Estimated by a model fitted to DFT

When a cubic TiN (100)/hexagonal NbN (10-11) stack is calculated with ML-r²SCAN+rVV10, the work per unit area to separate the interface into two free surfaces is 2.6 J/m². When the Os (0001)–delafossite-structured PtCoO2 (11−20) interface is calculated with ML-r²SCAN+rVV10 (remark: this method has passed no lab check, and failed one on pairs that react), the reversible work per unit area to separate the interface into two free surfaces is 3 J/m². When P-3m1 Co2AlSi2(0001) on Pmmn Cu3Al(100) is calculated with ML-r²SCAN+rVV10, the work per unit area to separate the interface into two free surfaces is 2.8 J/m². When a cubic PrB6 (111)/tetragonal Sn (101) stack is calculated with ML-r²SCAN+rVV10, the work per unit area to separate the interface into two free surfaces is 1 J/m². We ran ML-r²SCAN+rVV10 on an orthorhombic Ca3SiO (100)/cubic NaF (100) stack and found that its work per unit area to separate the interface into two free surfaces is 0.4 J/m². We ran ML-r²SCAN+rVV10 on a hexagonal Co (0001)/monoclinic ZnWO4 (110) stack (remark: this method failed a lab check: work of separation) and found that its work per unit area to separate the interface into two free surfaces is 1.5 J/m². We ran ML-r²SCAN+rVV10 on Pm-3m MgPd(100) on C2/m Al2O3(100) (remark: this method failed a lab check: work of separation) and found that its work per unit area to separate the interface into two free surfaces is 0.8 J/m². We ran ML-r²SCAN+rVV10 on Ir(111) on BeO(11−20) (wurtzite structure) (remark: this method failed a lab check: a work of adhesion's change between two substrates) and found that its reversible work per unit area to separate the interface into two free surfaces is 0.8 J/m².